ML-r²SCAN with HSE06 band edges predicts that a TiPdGe/InAlAs2(110) Schottky contact (remark: this method failed a lab check) has an n-type barrier height of 0.44 eV.

ML-r²SCAN with HSE06 band edges predicts that YCu2 on GaSb(001) (remark: this method failed a lab check) has an n-type barrier height of 0.09 eV.

ML-r²SCAN with HSE06 band edges gives a Ni3B/GaAs(100) Schottky contact (remark: this method failed a lab check) an n-type barrier height of 0.68 eV.

ML-r²SCAN with HSE06 band edges predicts that a ScCu/InAlP2(001) Schottky contact (remark: this method failed a lab check) has an n-type barrier height of 0.80 eV.

ML-r²SCAN with HSE06 band edges gives a MoNi3/4H-SiC(000-1) Schottky contact (remark: this method failed a lab check) an n-type barrier height of 1.38 eV.

ML-r²SCAN with HSE06 band edges gives a TaPt3/Si(110) Schottky contact, with segregated Te (remark: this method failed a lab check) an n-type barrier height of 0.39 eV.

ML-r²SCAN with HSE06 band edges gives a La2Ni3/CdTe(110) Schottky contact (remark: this method failed a lab check) an n-type barrier height of -0.18 eV.

ML-r²SCAN with HSE06 band edges predicts that a CoSi/AlGaN2(10-10) Schottky contact (remark: this method failed a lab check) has an n-type barrier height of 1.64 eV.

ML-r²SCAN with HSE06 band edges predicts that a Ta3B4/Si(111) Schottky contact, with segregated Sb (remark: this method failed a lab check) has an n-type barrier height of 0.38 eV.

ML-r²SCAN with HSE06 band edges predicts that a ScIn3/c-BN(001) Schottky contact (remark: this method failed a lab check) has an n-type barrier height of 2.99 eV.

ML-r²SCAN with HSE06 band edges predicts that a ScSe/Ge(100) Schottky contact (remark: this method failed a lab check) has an n-type barrier height of 0.59 eV.

ML-r²SCAN with HSE06 band edges predicts that a Pd5B2/GaN(0001) Schottky contact (remark: this method failed a lab check) has an n-type barrier height of 1.25 eV.

ML-r²SCAN with HSE06 band edges gives LaPd3 on InAlAs2(001) (remark: this method failed a lab check) an n-type barrier height of 0.44 eV.

ML-r²SCAN with HSE06 band edges gives YB2 on diamond(001) (remark: this method failed a lab check) an n-type barrier height of 4.21 eV.

ML-r²SCAN with HSE06 band edges gives a WB/ZnO(0001) Schottky contact (remark: this method failed a lab check) an n-type barrier height of -0.25 eV.

ML-r²SCAN with HSE06 band edges gives a Pt7Cu/AlGaN2(10-10) Schottky contact (remark: this method failed a lab check) an n-type barrier height of 2.29 eV.

ML-r²SCAN with HSE06 band edges gives a Cu2Sb/α-Ga2O3(0001) Schottky contact (remark: this method failed a lab check) an n-type barrier height of 1.67 eV.

ML-r²SCAN with HSE06 band edges gives a NbPt2/α-Ga2O3(11-20) Schottky contact (remark: this method failed a lab check) an n-type barrier height of 0.88 eV.

ML-r²SCAN with HSE06 band edges predicts that a V2Ga5/N-terminated diamond(100) Schottky contact (remark: this method failed a lab check) has an n-type barrier height of 3.26 eV.

ML-r²SCAN with HSE06 band edges gives an Yb3Ge5/SiGe(110) Schottky contact (remark: this method failed a lab check) an n-type barrier height of 0.69 eV.

ML-r²SCAN with HSE06 band edges predicts that YGe on diamond(001) (remark: this method failed a lab check) has an n-type barrier height of 4.36 eV.

ML-r²SCAN with HSE06 band edges gives a HfB2/AlN(000-1) Schottky contact (remark: this method failed a lab check) an n-type barrier height of 0.75 eV.

ML-r²SCAN with HSE06 band edges predicts that an ErH2/ZnSe(001) Schottky contact (remark: this method failed a lab check; 4f levels left out) has an n-type barrier height of 0.39 eV.

ML-r²SCAN with HSE06 band edges gives a LaGa2/Si(110) Schottky contact, with segregated Se (remark: this method failed a lab check) an n-type barrier height of 0.44 eV.